Estimated by a model fitted to DFT

With ML-predicted HSE06, we obtain for Y occupying one Zn site and Ni at an interstitial site on neighbouring sites in wurtzite ZnO in P63mc (remark: shallow levels aren't counted) a +3/+2 charge-state transition energy above the VBM of 0.38 eV.

Calculations on Ni on La's site next to Re on La's site in hexagonal La2O3 with estimated HSE06 (remark: shallow levels aren't counted) yield a transition level above valence band (-4/-5) of 4.92 eV.

With surrogate HSE06, we obtain for a complex of In substituting for Ca and a Mn atom at an interstitial site in fluorite CaF2 (remark: shallow levels aren't counted) a +4/+3 thermodynamic level (from VBM) of 2.18 eV.

Calculations on the F_i defect immediately neighbouring an interstitial Ni atom in polar orthorhombic HfO2 in Pca21 with surrogate HSE06 (remark: shallow levels aren't counted) yield a +3/+2 level, VBM-referenced of 1.08 eV.

With estimated HSE06, we obtain for carbon on the silicon site beside arsenic replacing a germanium atom in SiGe, ordered as zinc blende (the real alloy is random) (remark: shallow levels aren't counted) a transition level above valence band (0/-1) of 0.96 eV.

With ML-estimated HSE06, we obtain for Be on Zr's site next to Hf on Zr's site in monoclinic ZrO2 in P21/c (remark: shallow levels aren't counted) an energy of the +2/+1 transition above the valence band top of 0.27 eV.

With estimated HSE06, we obtain for Zr on the Hf site beside Sn on the Si site in HfSiO4 in I41/amd (remark: shallow levels aren't counted) a position of the 0/-2 level above the VBM of 5.6 eV.

Calculations on the Mg_Y-Zr_Y complex in cubic Y2O3 in Ia-3 with ML-HSE06 (remark: shallow levels aren't counted) yield a transition level for +1/0 relative to the VBM of 0.73 eV.

With ML-HSE06, we obtain for W on the Al sublattice and the Mg-on-Al substitution on neighbouring sites in θ-Al2O3 (remark: shallow levels aren't counted) a transition level above valence band (+1/0) of 3.23 eV.

With surrogate HSE06, we obtain for the B_Ga-O_i pair in beta-Ga2O3 (remark: shallow levels aren't counted) a thermodynamic charge transition level (+1/0) from the valence band of 1.6 eV.

With surrogate HSE06, we obtain for a complex of substitutional B on the Ga sublattice and W at a Ga site in wurtzite GaN (remark: shallow levels aren't counted) a transition level above valence band (+1/0) of 2.92 eV.

With ML-HSE06, we obtain for Al on Mg's site next to Hf on Mg's site in rock-salt MgO (remark: shallow levels aren't counted) a transition level above valence band (+2/+1) of 5.28 eV.

Calculations on the nearest-neighbour configuration of a single Sr atom replacing La and C substituting for La in rhombohedral LaAlO3 in R-3c with ML-predicted HSE06 (remark: shallow levels aren't counted) yield a -2/-4 charge-state transition energy above the VBM of 4.28 eV.

Calculations on a F atom occupying an O site next to a Mg_Be substitution in wurtzite BeO in P63mc with estimated HSE06 (remark: shallow levels aren't counted) yield a location of ε(-1/-3) above the valence band edge of 8.84 eV.

Calculations on one Si atom in an interstitial position adjacent to Mn at an interstitial site in 4H-SiC with estimated HSE06 (remark: shallow levels aren't counted) yield a transition level above valence band (+1/0) of 2.3 eV.

With estimated HSE06, we obtain for S substituting for O with As at a site normally held by In as its nearest neighbour in bixbyite In2O3 (remark: shallow levels aren't counted) a transition level above valence band (+4/+2) of 0.97 eV.

With ML-predicted HSE06, we obtain for Y replacing a Zn atom next to a Zn atom at an interstitial site in zinc-blende ZnSe (remark: shallow levels aren't counted) a +3/+1 thermodynamic level (from VBM) of 1.54 eV.

Calculations on the 1NN complex of Y at a site normally held by Zr with the V_Zr defect in HfZrO4 in Pc (an ordered alloy) with estimated HSE06 (remark: shallow levels aren't counted) yield a -2/-3 level, VBM-referenced of 1.89 eV.

With ML-estimated HSE06, we obtain for F on N's site next to interstitial vanadium (V, which isn't a vacancy) in h-BN in P63/mmc (remark: shallow levels aren't counted) a trap level Et − Ev (0/+) of 3.19 eV.

Calculations on phosphorus on the oxygen site paired with tellurium on the nitrogen site in sinoite (Si2N2O) with ML-estimated HSE06 (remark: shallow levels aren't counted) yield a 0/-2 ionization level above the VBM of 5.45 eV.

With ML-predicted HSE06, we obtain for a complex of Ga on the Sc site and a C interstitial in bixbyite Sc2O3 (remark: shallow levels aren't counted) a transition level above valence band (+2/+1) of 3.07 eV.

With surrogate HSE06, we obtain for Sc on the Mo site next to a H atom at an interstitial site in bulk 2H-MoS2 (remark: shallow levels aren't counted) a transition level above valence band (0/-1) of 0.17 eV.

Calculations on the nearest-neighbour pair of Ti occupying one O site and substitutional Re on the Sr site in tetragonal SrTiO3 with ML-estimated HSE06 (remark: shallow levels aren't counted) yield a transition level above valence band (+5/+4) of 2.27 eV.